Output of a DFT surrogate for real and hypothetical materials (not first-principles results).

[ML-r²SCAN] ScSb in contact with Si(111), with segregated Se: interface energy = 0.36 J/m²
[ML-HSE] triclinic Mn2CoAu6Cl16F8 in P-1, No. 2: electronic permittivity = 4.57
[ML-r²SCAN] trigonal Fe2Ga3Cu in P-3m1, No. 164: shear modulus = 48.9 GPa
[ML-HSE06 with spin–orbit coupling] Mg0.375Hg0.625S/Mg0.5Cd0.5S interface on GaP(001) (remark: this method failed a lab check): electron barrier from the first layer into the second = 0.92 eV
[ML-r²SCAN] Ag2HgSe2 in P21/c (remark: without LO-TO splitting): top optical phonon = 214 cm⁻¹
[ML-r2SCAN+rVV10] Ag2MgZrSe4 in I-42m: bulk modulus = 52 GPa
[ML-r2SCAN+rVV10] amorphous (HfO2)0.643(Y2O3)0.19(SrO)0.167 (remark: a learned potential made the glass): density = 7.36 g/cm³
[ML-HSE06 with spin–orbit coupling] Si0.0625Ge0.9375/In0.25Al0.625Ga0.125As0.375Sb0.625 on GaAs(110) (remark: this method failed a lab check): hole barrier from the first layer into the second = -0.07 eV